These calculated values have been blurred a little, so none is exact

Formula	Space group	System	Method	Remark	Binding energy E_b (Fermi level at the conduction band minimum, positive = bound) [eV]
monoclinic HfO2	P21/c	Si on Hf's site next to interstitial O	approximate HSE	some electrons of Si_Hf–O_i(-4) may be the host's own; Si_Hf–O_i(-4) may not be converged; some electrons of Si_Hf(-2) may be the host's own	-0.01